These calculated values have been blurred a little, so none is exact.

For reference, the approximate r2SCAN+rVV10 with HSE06 band edges conduction band offset of CdS with respect to AlSb for CdS (10-10) (P6<sub>3</sub>mc)/AlSb (110) (F-43m) is -0.2 eV.
The approximate r²SCAN result for the segregation energy per defect of the Cu Σ5(310) grain boundary co-doped with one O atom in void 1 and one S atom in place of Cu at the roomy site is about -1.39 eV.
When N on C's site next to Si on C's site in C (Fd-3m) is treated with approximate r²SCAN, the relative energy of the most stable configuration found at 2.95 Å separation (q = +1, closest pair set to zero) is about 1.16 eV.
Question: For diffusion of the Mn<sub>Al</sub>-V<sub>Al</sub> complex in fcc aluminum, what is the activation energy for diffusion in approximate r²SCAN? Answer: about 2.06 eV.
When Te substituting for As neighboring the As vacancy (Te<sub>As</sub>–V<sub>As</sub>) in zinc-blende gallium arsenide (F-43m) (remark: Te_As–v_As can rearrange into a lower defect) is treated with approximate r²SCAN, the metastable (2+/+) thermodynamic transition level above the valence band edge is about 0.23 eV.
Approximate HSE06 (+/0) thermodynamic transition level above the valence band edge for W substituting for In neighboring the In vacancy (W<sub>In</sub>–V<sub>In</sub>) in monoclinic IGZO (InGaZnO<sub>4</sub>) (P2/m, long-range-ordered alloy): about 1.5 eV.
[approximate r²SCAN] The migration energy (E<sub>m</sub>) for three-dimensional transport for Cu<sub>i</sub> diffusion in diamond-cubic germanium (q=+1) (remark: The lowest form's or the saddle's largest moves, in the smaller cell and then in HSE06, add up to over 0.8 Å, so HSE06's value is less sure) is 0.2 eV.
